## In3AuBi (C2/m, monoclinic)
ML-r²SCAN+rVV10 results
E_coh with spin-orbit coupling: 2.69 eV per atom

## Ca2Rh3Ge (R-3m, rhombohedral)
ML-r2SCAN results
E_coh with spin-orbit coupling: 4.62 eV per atom

## IrOCl2 (C2/m, monoclinic)
ML-r²SCAN+rVV10 results
E_coh with spin-orbit coupling: 3.87 eV per atom

## Al3Ni4Si4 (Immm)
ML-r2SCAN results
E_coh with spin-orbit coupling: 4.73 eV per atom

## Zn2IrGe2 (C2/m, monoclinic)
ML-r2SCAN results
E_coh with spin-orbit coupling: 3.47 eV per atom

## AgH4I3 (C2/m)
ML-r²SCAN+rVV10 results
E_coh with spin-orbit coupling: 2.09 eV per atom

## Mo2IrPt (Pmm2, orthorhombic)
ML-r2SCAN results
E_coh with spin-orbit coupling: 6.12 eV per atom

## Zr5Sc2Ta3C8N3 (P4/mmm, tetragonal)
ML-r2SCAN results
E_coh with spin-orbit coupling: 7.45 eV per atom

## Cr2PdAu6 (C2/m, monoclinic)
ML-r2SCAN results
E_coh with spin-orbit coupling: 3.76 eV per atom

## La6RuSn2 (P-62m, hexagonal)
ML-r2SCAN results
E_coh with spin-orbit coupling: 4.53 eV per atom

## Hf2NpSe6 (C2/m)
ML-r²SCAN+rVV10 results
E_coh with spin-orbit coupling: 5.16 eV per atom

## Ca2PtAl3 (P63/mmc, hexagonal)
ML-r2SCAN results
E_coh with spin-orbit coupling: 4.12 eV per atom